{"compound": "LiRh(SO4)2", "space_group": "Pbam", "method": "ML-DFT (r2SCAN)", "electron effective mass [electron masses]": 2.8}
{"compound": "BaZnRuF10", "space_group": "P-31c", "method": "ML-DFT (r2SCAN)", "electron effective mass [electron masses]": 19.4}
{"compound": "RbTeAsSO8", "space_group": "P1", "method": "ML-DFT (r2SCAN)", "electron effective mass [electron masses]": 1.66}
{"compound": "InP₆N₁₁", "space_group": "C2/m, #12", "method": "ML-DFT (r2SCAN)", "electron effective mass [electron masses]": 1.14}
{"compound": "Hg2CuCl6", "space_group": "C2/m", "method": "ML-r2SCAN+rVV10", "electron effective mass [electron masses]": 17.2}
{"compound": "GaI·2H₂O", "space_group": "P1̄, #2", "method": "ML-r2SCAN+rVV10", "electron effective mass [electron masses]": 0.51}
{"compound": "MgY₂P₆O₁₉", "space_group": "C2/m, #12", "method": "ML-DFT (r2SCAN)", "electron effective mass [electron masses]": 0.58}
{"compound": "VNbO₅", "space_group": "R3, #146", "method": "ML-DFT (r2SCAN)", "electron effective mass [electron masses]": 1.51}
{"compound": "Fr2CdH4", "space_group": "Pnma", "method": "ML-DFT (r2SCAN)", "electron effective mass [electron masses]": 0.59}
{"compound": "TiO₄Te", "space_group": "Pnma, #62", "method": "ML-DFT (r2SCAN)", "electron effective mass [electron masses]": 2.48}
{"compound": "Ba₃Ge₂Se₂", "space_group": "P2/c, #13", "method": "ML-DFT (r2SCAN)", "electron effective mass [electron masses]": 0.68}
{"compound": "C₃H₉F₃MnP₂O₂", "space_group": "Pca2₁, #29", "method": "ML-r2SCAN+U+rVV10", "electron effective mass [electron masses]": 3.9}
{"compound": "Au₂Co₃Fe₁₂MgO₁₈", "space_group": "P4mm, #99", "method": "ML-r2SCAN+U", "electron effective mass [electron masses]": 1.50}
{"compound": "W₂ZnVRb₅F₂₀", "space_group": "P1, #1", "method": "ML-r2SCAN+U", "electron effective mass [electron masses]": 42}
{"compound": "Nb₂BaCs₂O₇", "space_group": "Fmm2, #42", "method": "ML-DFT (r2SCAN)", "electron effective mass [electron masses]": 0.80}
{"compound": "Ge₃Bi₆Mo₃S₁₉", "space_group": "Pca2₁, #29", "method": "ML-HSE06 with spin-orbit coupling where it matters, over all directions", "electron effective mass [electron masses]": 0.70}
{"compound": "GeS₂O₈", "space_group": "Pnnm, #58", "method": "ML-HSE06 with spin-orbit coupling where it matters, over all directions", "electron effective mass [electron masses]": 0.61}
{"compound": "C₁₄H₁₉N₃", "space_group": "P2₁, #4", "method": "ML-r2SCAN+rVV10", "electron effective mass [electron masses]": 5.4}
{"compound": "TbAlSe3", "space_group": "R3m", "method": "ML-DFT (r2SCAN)", "electron effective mass [electron masses]": 0.41}
{"compound": "MnLaLi₃O₅", "space_group": "C2/m, #12", "method": "ML-r2SCAN+U", "electron effective mass [electron masses]": 2.66}
{"compound": "ZnAu₂(CN)₈·8H₂O", "space_group": "P1̄, #2", "method": "ML-r2SCAN+rVV10", "electron effective mass [electron masses]": 2.75}
{"compound": "Na3MnGa3O8", "space_group": "R-3m", "method": "ML-r2SCAN+U", "electron effective mass [electron masses]": 1.85}
{"compound": "K2C4O2S2·2H2O", "space_group": "P21/c", "method": "ML-r2SCAN+rVV10", "electron effective mass [electron masses]": 2.45}
{"compound": "BeSO₄", "space_group": "F4̄3m, #216", "method": "ML-DFT (r2SCAN)", "electron effective mass [electron masses]": 0.59}
{"compound": "Be₂BPN₄", "space_group": "Pmn2₁, #31", "method": "ML-HSE06 with spin-orbit coupling where it matters, over all directions", "electron effective mass [electron masses]": 0.54}
{"compound": "Bi₄Np₂PuY₂K₉S₁₈", "space_group": "C2/m, #12", "method": "ML-r2SCAN+rVV10", "electron effective mass [electron masses]": 10.3}
{"compound": "C₇F₁₇NaO₁₀", "space_group": "P2₁, #4", "method": "ML-r2SCAN+rVV10", "electron effective mass [electron masses]": 17.8}
{"compound": "AgYSrTe₃", "space_group": "Pnma, #62", "method": "ML-r2SCAN+rVV10", "electron effective mass [electron masses]": 0.60}
{"compound": "AgLa5Se8", "space_group": "F-43m", "method": "ML-r2SCAN+rVV10", "electron effective mass [electron masses]": 0.93}
{"compound": "TiCoTeO₆", "space_group": "P3̄1c, #163", "method": "ML-DFT (r2SCAN)", "electron effective mass [electron masses]": 1.22}
{"compound": "ordered Mg₀.₁₂₅Zn₀.₈₇₅Se", "space_group": "F4̄3m, #216", "method": "ML-DFT (r2SCAN)", "electron effective mass [electron masses]": 0.141}
{"compound": "FeAlNa₂Ba₂Te₂O₁₂", "space_group": "F4̄3m, #216", "method": "ML-DFT (r2SCAN)", "electron effective mass [electron masses]": 0.49}